Machine-learned estimates follow: all values approximate what the named method would give, and none is a calculation or measurement. Some random noise has been added.

The table lists the surrogate DFT-HSE06 binding energy Eb for neutral pair from neutral constituents (isolated defects minus complex) for a substitutional Cu atom paired with a substitutional Cr atom in germanium as about 0.1 eV.
Estimated binding energy of the complex for neutral defects (energy released on pairing) for Ru on Ge's site next to interstitial Ti in diamond-cubic Ge (Fd-3m) (surrogate DFT-HSE06): 2.2 eV.
For the binding energy (neutral pair from neutral constituents, positive means attraction) of strontium at the silicon position neighboring vanadium at the silicon position in zinc-blende GeSi (atomically ordered alloy), surrogate DFT-HSE06 yields 1.4 eV.
For a defect pair of interstitial O and interstitial Mo in α-Ge, the pair binding energy (positive if bound) for neutral defects at the surrogate DFT-HSE06 level of theory is 0.5 eV.
With exchange and correlation described by surrogate DFT-HSE06, the binding energy of the complex (positive if bound) for neutral pair from neutral constituents for Co on Si's site next to O on Si's site in zinc-blende SiGe (F-43m, an ordered alloy) is 1.44 eV.
Surrogate DFT-HSE06 puts the capture energy (drop in energy on adding one neutral interstitial to the neutral cluster) for interstitial boron bound to a vacancy whose nearest neighbours include two In in diamond-cubic Ge at about 4.26 eV.
At the surrogate DFT-HSE06 level, the neutral-interstitial binding energy for the complex formed when an extra hydrogen atom between lattice sites joins the vacancy-dopant cluster Be4V in diamond cubic Si (Fd-3m) is 2.0 eV.
For a dopant-vacancy complex of composition SbP2V in Si, the surrogate DFT-HSE06 total binding energy (energy released on assembling the neutral cluster from isolated neutral defects) is about 5.30 eV.
Evaluating the binding energy (positive if they attract) (between neutral defects) for the F$_{\mathrm{Si}}$–Se$_{\mathrm{Si}}$ center in diamond cubic Si with surrogate DFT-HSE06 gives about 1.93 eV.
